Machine-learning estimates, not calculations

{"formula": "alpha-Al2O3", "case": "(Na(Al)–Se(O)) defect complex", "xc": "surrogate HSE06 hybrid DFT", "complex binding energy (Na(Al)′ + Se(O)^{••} ⇌ (Na(Al)-Se(O))^{•}, isolated defects minus complex) [eV]": 3.18}
{"formula": "AlN", "case": "(C(Al)–S(N)) defect complex", "xc": "surrogate HSE06 hybrid DFT", "complex binding energy (C(Al)′ + S(N)^{•} ⇌ (C(Al)-S(N))^{×}, isolated defects minus complex) [eV]": 2.37}
{"formula": "beta-Si3N4", "case": "(C(Si)–Re(Si)) defect complex", "xc": "ML-predicted HSE06 hybrid DFT", "complex binding energy (n-type limit, E_F = E_c, isolated defects minus complex) [eV]": -0.47}
{"formula": "GaP", "case": "(C(Ga)–H(i)) defect complex", "xc": "ML-HSE06 hybrid DFT", "complex binding energy (C(Ga)^{•} + H(i)^{•} ⇌ (C(Ga)-H(i))^{••}, isolated defects minus complex) [eV]": 0.86}
{"formula": "monoclinic Ga2O3", "case": "(As(O)–C(Ga)) defect complex", "xc": "estimated HSE06 hybrid DFT", "complex binding energy (As(O)′ + C(Ga)^{•} ⇌ (As(O)-C(Ga))^{×}, isolated defects minus complex) [eV]": 2.23}
{"formula": "Ge", "case": "(K(Ge)–Se(Ge)) defect complex", "xc": "ML-predicted HSE06 hybrid DFT", "complex binding energy (p-type limit, E_F = E_v, isolated defects minus complex) [eV]": 1.4}
{"formula": "monoclinic HfO2", "sg": "P2_1/c", "case": "(Be(Hf)–V(O)) defect complex", "xc": "estimated HSE06 hybrid DFT", "complex binding energy (E_F = E_v + E_g/2, isolated defects minus complex) [eV]": 2.28}
{"formula": "4H-SiC", "case": "(I(C)–Sb(Si)) defect complex", "xc": "ML-estimated HSE06 hybrid DFT", "complex binding energy (I(C)^{••} + Sb(Si)^{•} ⇌ (I(C)-Sb(Si))^{•••}, isolated defects minus complex) [eV]": -1.12}
{"formula": "wurtzite BeO", "case": "(Ti(Be)–Ti(Be)) defect complex", "xc": "ML-HSE06 hybrid DFT", "complex binding energy (Ti(Be)′′ + Ti(Be)′ ⇌ (Ti(Be)-Ti(Be))′′′, isolated defects minus complex) [eV]": 1.33}
{"formula": "molybdenite (MoS2)", "sg": "P6_3/mmc", "case": "(N(S)–V(Mo)) defect complex", "xc": "ML-estimated HSE06 hybrid DFT", "complex binding energy (N(S)′ + V(Mo)′ ⇌ (N(S)-V(Mo))′′, isolated defects minus complex) [eV]": -0.14}
{"formula": "α-SnO", "case": "(Cu(i)–Fe(i)) defect complex", "xc": "ML-estimated HSE06 hybrid DFT", "complex binding energy (Cu(i)^{•} + Fe(i)^{×} ⇌ (Cu(i)-Fe(i))^{•}, isolated defects minus complex) [eV]": 0.29}
{"formula": "ZnO", "case": "(Ca(Zn)–F(i)) defect complex", "xc": "ML-predicted HSE06 hybrid DFT", "complex binding energy (Ca(Zn)^{×} + F(i)^{•} ⇌ (Ca(Zn)-F(i))^{•}, isolated defects minus complex) [eV]": 0.4}
{"formula": "ZnTe", "case": "(Y(Zn)–N(i)) defect complex", "xc": "estimated HSE06 hybrid DFT", "complex binding energy (Y(Zn)^{•} + N(i)^{×} ⇌ (Y(Zn)-N(i))^{•}, isolated defects minus complex) [eV]": 0.37}
{"formula": "zinc-blende GaAs", "sg": "F-43m", "case": "Cl on As's site next to interstitial Fe", "xc": "estimated HSE06 hybrid DFT", "complex binding energy (Cl(As)^{•} + Fe(i)^{×} ⇌ (Cl(As)-Fe(i))^{•}, isolated defects minus complex) [eV]": 0.35}
{"formula": "anatase TiO2", "sg": "I4_1/amd", "case": "(F(O)–Co(i)) defect complex", "xc": "surrogate HSE06 hybrid DFT", "complex binding energy (n-type limit, E_F = E_c, isolated defects minus complex) [eV]": -0.14}
{"formula": "GaN", "case": "(Be(i)–Ga(i)) defect complex", "xc": "ML-HSE06 hybrid DFT", "complex binding energy (Be(i)^{••} + Ga(i)^{•} + e⁻ ⇌ (Be(i)-Ga(i))^{••}, isolated defects minus complex) [eV]": 0.09}